# A fitted model's guesses for known or invented materials (not simulated directly)

formula & space group & functional & remark & result \\
\hline
Fe(110) on top of BiOCl(001) & - & ML-r²SCAN+rVV10 with HSE06 band edges & - & electron barrier -0.15 eV \\
a-AlO1.29N0.14/InGaSb2 heterojunction & - & ML-r²SCAN with hybrid band edges & a learned potential made the glass; this method failed a lab check & electron barrier 2.90 eV \\
SrZn2MoN4 & No. 198 & ML-r2SCAN & - & energy of formation -0.56 eV per atom \\
Sc6Sn2Sb & No. 189 & ML-r2SCAN & - & resistivity at 300 K 71 μΩ cm \\